## La-Si-O-N glass (cation ratio La:Si = 61:39, N/(N+O) = 0.11)
ML-r²SCAN results
remark: a learned potential made the glass
predicted band gap including tail states: 3.6 eV

## Ag2NiSiO4 [Pc], (010) surface
ML-r²SCAN results
surface energy σ: 0.7 J m⁻²

## Ga6 In1 Rh2 [P3̄m1]
ML-r²SCAN results
Drude plasma frequency: 5.3 eV

## SiGeWOx glass (Si:Ge:W = 48:26:26)
ML-r²SCAN+rVV10 results
remark: a learned potential made the glass
elastic modulus (E): 45 GPa

## amorphous Si62Sc33Sr5 oxynitride with 30% N
an ML model of a learned potential results
density: 3.1 g/cm^3

## bilayer Sb₄Co₂PdS₁₂
ML-r²SCAN+rVV10 results
remark: this method failed a lab check
work of separation: 0.39 J m⁻²

## ScZr3N4 [C2/m], (310) surface
ML-r²SCAN results
work function: 2.0 eV

## Tl (0001) (P6₃/mmc)/Be₂C (111) (Fm3̄m)
ML-r²SCAN+rVV10 results
remark: this method failed a lab check
work of separation: 0.6 J m⁻²

## Ge11 Nb6 Ni1 Sr1 Ti6 [P4/mmm]
ML-r²SCAN results
Drude plasma frequency: 2.5 eV

## K3AsO3S [R3c]
ML-r²SCAN results
formation energy: -1.7 eV per atom

## Al1 Co1 Sr2 [P2₁/m]
ML-r²SCAN results
predicted bandgap: 0.0 eV

## F1 O4 Rb3 Te1 [P4̄3m]
ML-r²SCAN results
electron effective mass: 0.6 m_0